Surrogate-model predictions

Compound	Functional	Remark	Work of separation [J/m²]
B2 TiTc (100) with a C15 NdPt2 (100) overlayer	ML-estimated r2SCAN+rVV10	-	4.1
cubic ScPt3 (110) with a cubic NbC (100) overlayer	ML-estimated r2SCAN+rVV10	-	3.08
SiO2 (100) [I-42d] with a cubic SrO (100) overlayer	ML-estimated r2SCAN+rVV10	-	0.7
wurtzite-derived Mg2PN3 (100) with an oP10-CrB4 (001) overlayer	ML-estimated r2SCAN+rVV10	this method failed a lab check: work of separation	1.86
rhombohedral SrNiF6 (11-20) with a tetragonal MnF2 (101) overlayer	ML-estimated r2SCAN+rVV10	-	0.51
Fm-3m ZrO2(111) on Fm-3m Li2O(111)	ML-estimated r2SCAN+rVV10	-	0.44
Os (0001) coating on Ti2N (111) (anti-rutile type)	ML-estimated r2SCAN+rVV10	this method has passed no lab check, and failed one on pairs that react	4.16
tetragonal Zr2Si (211) with a CaCu5-type ThIr5 (10-10) overlayer	ML-estimated r2SCAN+rVV10	-	4.88
cubic Co2MnSi (111) with a hexagonal FeSn (0001) overlayer	ML-estimated r2SCAN+rVV10	-	4.23
cubic CsH (100) with a CsCl-type TmTl (111) overlayer	ML-estimated r2SCAN+rVV10	this method failed a lab check: work of separation	0.77
Fd-3m Ti2C(110) on P4/nmm LaOBr(001)	ML-estimated r2SCAN+rVV10	this method failed a lab check: work of separation	0.69
orthorhombic Ag2BaSnS4 (100) with a cubic GaAs (111)B overlayer	ML-estimated r2SCAN+rVV10	-	0.68
cubic ZnAl2O4 (100) with a tetragonal BaS3 (100) overlayer	ML-estimated r2SCAN+rVV10	-	1.28
cubic LuRh2 (111) with a hexagonal TaB2 (10-11) overlayer	ML-estimated r2SCAN+rVV10	-	3.82
cubic FeNi3 (111) with a rhombohedral SrSn2As2 (0001) overlayer	ML-estimated r2SCAN+rVV10	-	1.75
P-3m1 HfSe2(0001) on I41/amd TaBO4(100)	ML-estimated r2SCAN+rVV10	-	0.29
Y (0001) coating on TiB (210) (FeB type)	ML-estimated r2SCAN+rVV10	this method has passed no lab check, and failed one on pairs that react	3.1
Fe (110) coating on C (111) (diamond structure)	ML-estimated r2SCAN+rVV10	this method failed its lab check	2.45
F-43m ScNiSb(110) on F-43m GaSb(110)	ML-estimated r2SCAN+rVV10	-	2.05
La (001) coating on KBr (001) (rock salt type)	ML-estimated r2SCAN+rVV10	this method failed a lab check: a work of adhesion's change between two substrates	0.37
orthorhombic Rh2S3 (001) with a hexagonal Hf3Al3C5 (0001) overlayer	ML-estimated r2SCAN+rVV10	this method failed a lab check: work of separation	2.66
perovskite CaSnO3 (001) with an orthorhombic SrRuO3 (100) overlayer	ML-estimated r2SCAN+rVV10	this method failed a lab check: work of separation	3.25
bcc V (111) with an orthorhombic CaAg (001) overlayer	ML-estimated r2SCAN+rVV10	-	2.34
tetragonal ZnF2 (100) with a monoclinic MgWO4 (010) overlayer	ML-estimated r2SCAN+rVV10	-	0.73
orthorhombic Sr2Si (001) with an orthorhombic Pd3Te2 (010) overlayer	ML-estimated r2SCAN+rVV10	this method failed a lab check: work of separation	1.69
rhombohedral InF3 (0001) with a cubic LaPd3 (111) overlayer	ML-estimated r2SCAN+rVV10	this method failed a lab check: work of separation	1.78
cubic Rb2TeCl6 (100) with a tetragonal Fe2B (001) overlayer	ML-estimated r2SCAN+rVV10	this method failed a lab check: work of separation	0.41
hexagonal TaB2 (10-12) with a tetragonal CoSn2 (101) overlayer	ML-estimated r2SCAN+rVV10	-	2.46
monoclinic MgWO4 (010) with a D022 NbGa3 (101) overlayer	ML-estimated r2SCAN+rVV10	this method failed a lab check: work of separation	0.6
cubic KMgF3 (100) with a L21 Co2FeAl (111) overlayer	ML-estimated r2SCAN+rVV10	this method failed a lab check: work of separation	0.54
tetragonal Co2B (101) with a bcc Mo (100) overlayer	ML-estimated r2SCAN+rVV10	-	5.17
tetragonal HgI2 (001) with an orthorhombic V3B4 (001) overlayer	ML-estimated r2SCAN+rVV10	this method failed a lab check: work of separation	1.54